Machine-learning estimates, not calculations

Pt(100)/Pr(0001) interface
functional: ML-estimated r²SCAN+rVV10
work of separation: 4.67 J/m²

ScSi(001)/Ti$_{5}$Si$_{4}$(001) interface
functional: ML-estimated r²SCAN+rVV10
work of separation: 2.71 J/m²

SiTe$_{2}$(0001)/As$_{2}$S$_{3}$(010) interface
functional: ML-estimated r²SCAN+rVV10
remark: this method failed a lab check: work of separation
work of separation: 0.22 J/m²

LaPd$_{3}$(110)/BiInO$_{3}$(010) interface
functional: ML-estimated r²SCAN+rVV10
remark: this method failed a lab check: work of separation
work of separation: 2.26 J/m²

Pt(001) on MoSi2(110) (molybdenum disilicide structure)
functional: ML-estimated r²SCAN+rVV10
remark: this method has passed no lab check, and failed one on pairs that react
work of separation: 4.71 J/m²

Ti$_{3}$AlN(110)/HfC(100) interface
functional: ML-estimated r²SCAN+rVV10
work of separation: 3.48 J/m²

Pm-3m TaIr3(100) on C2/m CoGe(100)
functional: ML-estimated r²SCAN+rVV10
work of separation: 4.32 J/m²

Ti(0001)/CsBr(100) interface
functional: ML-estimated r²SCAN+rVV10
remark: this method failed a lab check: work of separation
work of separation: 0.73 J/m²